# Properties predicted by machine learning (not calculations)

Ti6CoIn2 [P-62m] / ML-r²SCAN / transport spin polarization P_t 8 %
Zr6Sc6VFe10W [R3m] / ML-r²SCAN / transport spin polarization P_t 15 %
Ce3Al4Si6 [P-3m1] / ML-r²SCAN / transport spin polarization P_t -26 %
Y3MnAl12 [P4/mmm] / ML-r²SCAN / transport spin polarization P_t -2 %
Ca4NiAu [C2/c] / ML-r²SCAN / transport spin polarization P_t 3 %
In10Co5Se12S8 [P-3m1] / ML-r2SCAN+rVV10 / transport spin polarization P_t 73 %
Y3Si2NiSn6Pd2 [Pmmn] / ML-r²SCAN / transport spin polarization P_t 3 %
V12GaP3 [Pmmm] / ML-r²SCAN / transport spin polarization P_t -11 %
Cr2Co3Ir3 [Amm2] / ML-r²SCAN / transport spin polarization P_t -17 %
FePt6Te [P4/mmm] / ML-r²SCAN / transport spin polarization P_t 23 %
Fe4Hf15Ag [P4/mmm] / ML-r²SCAN / transport spin polarization P_t 9 %
CaNiTlFeO6 [Pc] / ML-r2SCAN+U / transport spin polarization P_t 100 %